Surrogate-model predictions

{"formula": "rock-salt MgO(100)/spinel Co3O4(110) junction", "xc": "ML-r2SCAN+rVV10", "work of separation [J/m²]": 1.22}
{"formula": "P6/mmm YGa2(0001) on R-3m Ca2PI(0001)", "xc": "ML-r2SCAN+rVV10", "remark": "this method failed a lab check: work of separation", "work of separation [J/m²]": 0.87}
{"formula": "ZrSi2-type HfGe2(010)/rock-salt NiO(100) junction", "xc": "ML-r2SCAN+rVV10", "remark": "this method failed a lab check: work of separation", "work of separation [J/m²]": 1.32}
{"formula": "rhombohedral CaCN2(01-12)/chalcopyrite-type CuPN2(110) junction", "xc": "ML-r2SCAN+rVV10", "work of separation [J/m²]": 0.98}
{"formula": "P4/mmm FePt(001) on C2/m CoGe(100)", "xc": "ML-r2SCAN+rVV10", "work of separation [J/m²]": 3.56}
{"formula": "I4/mmm Mn2Au(001) on P-62m TaN(10-11)", "xc": "ML-r2SCAN+rVV10", "work of separation [J/m²]": 3.01}
{"formula": "zircon-type CaCrO4(100)/cubic HfO2(111) junction", "xc": "ML-r2SCAN+rVV10", "work of separation [J/m²]": 0.92}
{"formula": "β-Ba2TiO4(001)/trigonal Pr2O2S(01-11) junction", "xc": "ML-r2SCAN+rVV10", "work of separation [J/m²]": 0.79}